Neural-network predictions for possibly hypothetical materials (not simulated directly):

When Ca$_5$Rh [Pnma] is calculated with ML-r²SCAN, the E$_f$ is -0.2 eV/atom. We ran ML-r²SCAN+U on TiMnF$_6$ [R$\bar{3}$] and found that its effective mass of holes is 11 mₑ. We ran ML-RPBE on the (100) facet of Pt$_2$ZnAlGeSi [Pnma] and found that its ΔE_O (RPBE) is -0.5 eV. We ran ML-r²SCAN on BaCu$_3$Ge [I4mm] and found that its unscreened plasma frequency is 4.0 eV. We ran ML-r²SCAN on LiSbSeO$_6$ [P$\bar{3}$1c] and found that its Tr(κ$_L$)/3 of the isotopically pure material at room temperature (BTE, r2SCAN functional) is 8 W m-1 K-1. We ran ML-r²SCAN+rVV10 on AgMg(110) in contact with Sn-terminated SrSnO$_3$(010) (orthorhombic perovskite type) (remark: this method failed a lab check) and found that its W$_{sep}$ is 2.0 J/m². When β-AlIn0.25Ga0.75O3/β-Al1.25In0.5Ga0.25O3 on β-Ga2O3(001) is calculated with an ML model of a dielectric-dependent hybrid + spin-orbit coupling (remark: this method failed a lab check), the conduction-band offset (β-Al$_{1.25}$In$_{0.5}$Ga$_{0.25}$O$_3$ minus β-AlIn$_{0.25}$Ga$_{0.75}$O$_3$) is -0.1 eV. When CsRb$_2$Y$_2$Ge$_{18}$ [P6$_3$/mmc] is calculated with ML-r²SCAN, the predicted energy gap is 0.0 eV.